Approximate values from a learned model for real and hypothetical materials (not calculations)

According to ML-HSE06, Al on S's site in Hg3BeS4 (space group I-42m) (remark: further charges may be stable) has a transition level above valence band (0/-1) of 1.33 eV.
According to ML-DD-RSH-CAM, Ca on the Pr site (CaPr) in Pr₂(HPO₃)₃·H₂O (space group P2₁/c) (remark: further charges may be stable; 4f levels left out) has a transition level above valence band (0/-1) of 2.23 eV.
At the ML-r²SCAN+rVV10 with HSE06 band edges level, Se vacancy in Mn2Cd2Te3Se (space group C2) (remark: further charges may be stable) shows a transition level above valence band (0/-1) of 1.86 eV.
At the ML-HSE06 level, H on the Si site (HSi) in carborundum (space group P3m1) (remark: further charges may be stable) shows a transition level above valence band (0/-1) of 1.99 eV.
According to ML-HSE06, As on Se's site in NaAsSe2 (space group Pbca) (remark: further charges may be stable) has a transition level above valence band (0/-1) of 0.87 eV.
At the ML-HSE06 level, a S-on-Al antisite (SAl) in HgAl₂S₄ (space group R-3) (remark: further charges may be stable) shows a transition level above valence band (0/-1) of 1.53 eV.
At the ML-DD-RSH-CAM level, Mn on the Hf site (MnHf) in hafnium(IV) oxide (space group P2₁/c) (remark: further charges may be stable) shows a transition level above valence band (0/-1) of 2.12 eV.
At the ML-HSE06 level, a H interstitial (Hᵢ) in rubidium platinocyanide (space group Imma) (remark: further charges may be stable) shows a transition level above valence band (0/-1) of 3.02 eV.
According to ML-HSE06, an As vacancy defect (VAs) in ordered ZnSnAs₀.₅Sb₁.₅ (space group C2) (remark: further charges may be stable) has a transition level above valence band (0/-1) of 0.12 eV.
According to ML-r²SCAN+rVV10 with HSE06 band edges, Zn vacancy in Ag2ZnIn2S5 (space group C2221) (remark: further charges may be stable) has a transition level above valence band (0/-1) of 0.51 eV.
At the ML-HSE06 level, a Ca-on-S antisite (CaS) in calcium monosulfide (space group P3₁) (remark: further charges may be stable) shows a transition level above valence band (0/-1) of 3.50 eV.
At the ML-r²SCAN with HSE06 band edges level, a N vacancy defect (VN) in CaGeN₂ (space group I-42d) (remark: further charges may be stable) shows a transition level above valence band (0/-1) of 2.60 eV.